# Properties predicted by machine learning for known or invented materials (not calculations)

ML-r2SCAN with hybrid band edges run on amorphous Lu0.9Tb0.1O1.5 on GaN (remark: a learned potential made the glass; this method failed a lab check; 4f levels left out) finished: conduction band offset (Lu₀.₉Tb₀.₁O₁.₅ minus GaN) = 1.3 eV
ML-r2SCAN with hybrid band edges run on a-TaO₁.₈₂N₀.₄₅ on Ge (remark: a learned potential made the glass; this method failed a lab check) finished: conduction band offset (Ta₁O₁.₈₂N₀.₄₅ minus Ge) = 1.2 eV
ML-r2SCAN with hybrid band edges run on amorphous Zr0.8Ta0.2O2.1 on monolayer MoSe2 (remark: a learned potential made the glass; this method failed a lab check) finished: conduction band offset (Zr₀.₈Ta₀.₂O₂.₁ minus MoSe₂) = 1.2 eV
ML-r2SCAN with hybrid band edges run on a-Mg₂Zr₂O₇ on Si (remark: a learned potential made the glass; this method failed a lab check) finished: conduction band offset (Mg₂Zr₂O₇ minus Si) = 1.5 eV
ML-r2SCAN with hybrid band edges run on a-Ca₀.₆Ti₀.₄O₁.₀₂N₀.₂₅ on GaN (remark: a learned potential made the glass; this method failed a lab check) finished: conduction band offset (Ca₀.₆Ti₀.₄O₁.₀₂N₀.₂₅ minus GaN) = 1.3 eV
ML-r2SCAN with hybrid band edges run on a-Al₀.₆Si₀.₄O₁.₇ on Ga₂AsP (remark: a learned potential made the glass; this method failed a lab check) finished: conduction band offset (Al₀.₆Si₀.₄O₁.₇ minus Ga₂AsP) = 2.7 eV
ML-r2SCAN with hybrid band edges run on a-Si₀.₈Sn₀.₂O₂ on 1L-MoS₂ (remark: a learned potential made the glass; this method failed a lab check) finished: conduction band offset (Si₀.₈Sn₀.₂O₂ minus MoS₂) = 1.4 eV
ML-r2SCAN with hybrid band edges run on a-Ho₂O₃ on GaSb (remark: a learned potential made the glass; this method failed a lab check; 4f levels left out) finished: conduction band offset (Ho₂O₃ minus GaSb) = 2.0 eV
ML-r2SCAN with hybrid band edges run on amorphous LaPO3 on InGaAs2 (remark: a learned potential made the glass; this method failed a lab check) finished: conduction band offset (LaPO₃ minus InGaAs₂) = 3.8 eV
ML-r2SCAN with hybrid band edges run on amorphous Nd0.7P0.3O1.8 on monolayer WSe2 (remark: a learned potential made the glass; this method failed a lab check; 4f levels left out) finished: conduction band offset (Nd₀.₇P₀.₃O₁.₈ minus WSe₂) = 2.9 eV
ML-r2SCAN with hybrid band edges run on a-Al₀.₉Ta₀.₁O₁.₆ on 4H-SiC (remark: a learned potential made the glass; this method failed a lab check) finished: conduction band offset (Al₀.₉Ta₀.₁O₁.₆ minus 4H-SiC) = 1.1 eV
ML-r2SCAN with hybrid band edges run on amorphous La0.6Ba0.4O1.3 on SiGe3 (remark: a learned potential made the glass; this method failed a lab check) finished: conduction band offset (La₀.₆Ba₀.₄O₁.₃ minus SiGe₃) = 1.9 eV
ML-r2SCAN with hybrid band edges run on a-Si₀.₆Sr₀.₄O₀.₉₇N₀.₄₂ on GaN (remark: a learned potential made the glass; this method failed a lab check) finished: conduction band offset (Si₀.₆Sr₀.₄O₀.₉₇N₀.₄₂ minus GaN) = 2.4 eV
ML-r2SCAN with hybrid band edges run on a-AlO₀.₃₃N₀.₇₈ on SiGe₃ (remark: a learned potential made the glass; this method failed a lab check) finished: conduction band offset (Al₁O₀.₃₃N₀.₇₈ minus SiGe₃) = 1.5 eV
ML-r2SCAN with hybrid band edges run on a-Y₀.₇Hf₀.₃O₁.₆₅ on 1L-WS₂ (remark: a learned potential made the glass; this method failed a lab check) finished: conduction band offset (Y₀.₇Hf₀.₃O₁.₆₅ minus WS₂) = 3.0 eV
ML-r2SCAN with hybrid band edges run on a-Ta₀.₇Y₀.₃O₂.₂ on Si (remark: a learned potential made the glass; this method failed a lab check) finished: conduction band offset (Ta₀.₇Y₀.₃O₂.₂ minus Si) = 0.9 eV
ML-r2SCAN with hybrid band edges run on amorphous Dy0.6Ca0.4O1.3 on GaN (remark: a learned potential made the glass; this method failed a lab check; 4f levels left out) finished: conduction band offset (Dy₀.₆Ca₀.₄O₁.₃ minus GaN) = 1.3 eV
ML-r2SCAN with hybrid band edges run on a-N₀.₇Nd₀.₃O₁.₅ on 4H-SiC (remark: a learned potential made the glass; this method failed a lab check; 4f levels left out) finished: conduction band offset (N₀.₇Nd₀.₃O₁.₅ minus 4H-SiC) = 0.8 eV
ML-r2SCAN with hybrid band edges run on amorphous Hf0.6Si0.4O1.71N0.19 on GaN (remark: a learned potential made the glass; this method failed a lab check) finished: conduction band offset (Hf₀.₆Si₀.₄O₁.₇₁N₀.₁₉ minus GaN) = 2.4 eV
ML-r2SCAN with hybrid band edges run on a-Mg₂Sc₂O₅ on InGaAs₂ (remark: a learned potential made the glass; this method failed a lab check) finished: conduction band offset (Mg₂Sc₂O₅ minus InGaAs₂) = 2.7 eV
ML-r2SCAN with hybrid band edges run on a-Po₀.₆Sc₀.₄O₁.₅₄N₀.₁₇ on GaN (remark: a learned potential made the glass; this method failed a lab check) finished: conduction band offset (Po₀.₆Sc₀.₄O₁.₅₄N₀.₁₇ minus GaN) = 0.7 eV
ML-r2SCAN with hybrid band edges run on amorphous Y0.6Si0.4O1.7 on In2AsP (remark: a learned potential made the glass; this method failed a lab check) finished: conduction band offset (Y₀.₆Si₀.₄O₁.₇ minus In₂AsP) = 3.5 eV
ML-r2SCAN with hybrid band edges run on amorphous Al0.5Ta0.5O1.22N0.52 on monolayer MoS2 (remark: a learned potential made the glass; this method failed a lab check) finished: conduction band offset (Al₀.₅Ta₀.₅O₁.₂₂N₀.₅₂ minus MoS₂) = 1.1 eV
ML-r2SCAN with hybrid band edges run on a-Er₂Hf₂O₇ on GaN (remark: a learned potential made the glass; this method failed a lab check; 4f levels left out) finished: conduction band offset (Er₂Hf₂O₇ minus GaN) = 1.7 eV
ML-r2SCAN with hybrid band edges run on a-La₀.₉Sr₀.₁O₁.₄₅ on 4H-SiC (remark: a learned potential made the glass; this method failed a lab check) finished: conduction band offset (La₀.₉Sr₀.₁O₁.₄₅ minus 4H-SiC) = -0.1 eV
ML-r2SCAN with hybrid band edges run on a-Al₀.₈Ti₀.₂O₁.₆ on 1L-MoS₂ (remark: a learned potential made the glass; this method failed a lab check) finished: conduction band offset (Al₀.₈Ti₀.₂O₁.₆ minus MoS₂) = 1.7 eV
ML-r2SCAN with hybrid band edges run on a-B₀.₇Si₀.₃ON₀.₄₃ on SiGe₃ (remark: a learned potential made the glass; this method failed a lab check) finished: conduction band offset (B₀.₇Si₀.₃O₁N₀.₄₃ minus SiGe₃) = 4.0 eV
ML-r2SCAN with hybrid band edges run on a-Ta₀.₉Hf₀.₁O₂.₄₅ on 4H-SiC (remark: a learned potential made the glass; this method failed a lab check) finished: conduction band offset (Ta₀.₉Hf₀.₁O₂.₄₅ minus 4H-SiC) = 0.4 eV
ML-r2SCAN with hybrid band edges run on a-Si₀.₆Hf₀.₄O₁.₄₅N₀.₃₆ on 4H-SiC (remark: a learned potential made the glass; this method failed a lab check) finished: conduction band offset (Si₀.₆Hf₀.₄O₁.₄₅N₀.₃₆ minus 4H-SiC) = 1.6 eV
ML-r2SCAN with hybrid band edges run on a-Pr₀.₆Fe₀.₄O₁.₅ on GaAs (remark: a learned potential made the glass; this method failed a lab check; 4f levels left out) finished: conduction band offset (Pr₀.₆Fe₀.₄O₁.₅ minus GaAs) = 1.7 eV
ML-r2SCAN with hybrid band edges run on amorphous Ti0.6Ta0.4O2.2 on InAs (remark: a learned potential made the glass; this method failed a lab check) finished: conduction band offset (Ti₀.₆Ta₀.₄O₂.₂ minus InAs) = 2.2 eV
ML-r2SCAN with hybrid band edges run on a-Ba₀.₉Sc₀.₁O₁.₅ on Ga₂AsP (remark: a learned potential made the glass; this method failed a lab check) finished: conduction band offset (Ba₀.₉Sc₀.₁O₁.₅ minus Ga₂AsP) = 1.0 eV